Estimated by a model fitted to DFT

crystal  theory  remark  W_sep [J/m^2]
NbB2(0001) (P6/mmm) on top of KYS2(0001) (R-3m)  estimated r²SCAN+rVV10  this method failed a lab check: work of separation  0.47